Neither calculated nor measured, every value below is a machine-learned model's estimate of what the named method would find. Some random noise has been added.

ML-estimated HSE06 puts the defect binding energy (pair and separate parts all uncharged, positive means bound) for a pair of adjacent defects in InGaAs2 (P-4m2) comprising Sb at a site normally held by In and Cu occupying one In site at 1.22 eV.
For the relaxed separation work of the Co(0001)/Ta3N5(011) (pseudobrookite structure) junction incorporating Cr impurities at 8.0e14 cm⁻² (remark: this method failed its lab check), ML-estimated r2SCAN+rVV10 yields 2.58 J/m².
Entry for one In atom in place of a host Si atom sitting between the Nb3Ir (relaxed from COD 4124664) film and the Si(111) surface (remark: an idealized interface): ML-estimated r2SCAN bulk-to-interface transfer energy (dopant energy at the best interface site minus that in the semiconductor) = -1.54 eV.
The ML-estimated HSE06 sequential binding energy (energy with which the preformed neutral cluster holds one further neutral interstitial) for the vacancy-centred CV cluster in silicon with interstitial Cr attached is about 4.30 eV.
